These calculated values have been blurred a little, so none is exact

compound, symmetry, case, theory, remark, result
silicon, -, In substituting for Si and a vacant Si site side by side, approximate HSE06, -, transition level for -1/-2 relative to the VBM 1.81 eV
α-Al2O3, R-3c, substitutional nitrogen on the oxygen sublattice paired with nitrogen replacing an oxygen atom, approximate HSE06, -, binding energy of the complex formed via N_O(0) + N_O(+1) → N_O–N_O(+1) 1.83 eV
wurtzite GaN, -, Ge on the Ga sublattice and the B-on-Ga substitution on neighbouring sites, approximate HSE06, -, binding energy (positive if they attract) (between neutral defects) 0.08 eV
zinc-blende GaAs, F-43m, Se on As's site next to Sn on Ga's site, approximate HSE06, -, location of ε(+2/0) above the valence band edge 1 eV
monoclinic HfO2, P21/c, In-on-Hf substitution next to N occupying one O site, approximate HSE06, -, energy released by the reaction In_Hf(-1) + N_O(+4) → In_Hf–N_O(+3) 1.91 eV
LiTaO3, R3c, "Na migration by the interstitial mechanism, rhombohedral, charge +1", approximate r2SCAN, -, kinetic barrier to long-range diffusion (in all three dimensions) 1.98 eV
monoclinic ZrO2, P21/c, complex of C in place of one O atom and a C atom occupying an O site, approximate HSE06, a level of C_O–C_O may be missing, energy gain upon C_O(-2) + C_O(0) → C_O–C_O(-2) 1.87 eV
bulk hexagonal BN, -, substitutional aluminum on the boron sublattice paired with a missing boron atom, approximate HSE06, Al_B–v_B(-2) has rearranged away from the named sites; Al_B–v_B(-3) has rearranged away from the named sites; Al_B–v_B(-3) may not be converged, E(-2/-3) − E_VBM 4.99 eV
4H-SiC, -, Al on Si's site next to O on C's site, approximate HSE06, -, ε(0/-1) measured down from the conduction band edge 0.62 eV
bixbyite In2O3, -, single C atom replacing O in the first coordination shell of one Hf atom in place of a host In atom, approximate HSE06, C_O–Hf_In(+7) may not be converged; the host may rearrange around C_O–Hf_In(+5); C_O–Hf_In(+5) may not be converged, "+7/+5 level, VBM-referenced 1.34 eV"
GeO2, P3121, "Zr(i) [+4], α-quartz", approximate r2SCAN, -, energy barrier for diffusion (excluding formation) (along [0 0 1]) 0.89 eV
beta-Ga2O3, C2/m, complex of a S atom occupying an O site and Zr substituting for Ga, approximate HSE06, -, binding energy of the complex formed via S_O(+2) + Zr_Ga(+1) → S_O–Zr_Ga(+3) -1.44 eV